# Properties predicted by machine learning for real and hypothetical materials (not calculations)

## CeFO4V [#62]
ML-DFT (r2SCAN) results
transverse sound velocity: 2.88 km/s

## LaCoHgGe2 [I-4m2]
ML-DFT (r2SCAN) results
transverse sound velocity: 2.27 km/s